Formula, Space group, System, Functional, Remark, Result
Ti3Sn3Pb2O14, Amm2, -, ML-r2SCAN+rVV10, -, hole mass 1.57 m_e
trigonal Li6CuF8, No. 162, -, ML-HSE06, -, predicted band gap 4.26 eV
monoclinic barium molybdate(VI) (BaMoO4), No. 14, C on the O site, ML-r2SCAN with HSE06 band edges, further charges may be stable, transition level above valence band (0/-1) 3.85 eV
cubic Lu6Al2C, No. 225, -, ML-r2SCAN, -, shear modulus 53 GPa